Estimated by a model fitted to DFT

{"formula": "HfO2", "sg": "Pca21", "case": "P on O's site next to Y on Hf's site", "xc": "ML-predicted HSE06", "charge-conserving binding energy for P_O(+5) + Y_Hf(-1) → P_O–Y_Hf(+4) [eV]": 1.11}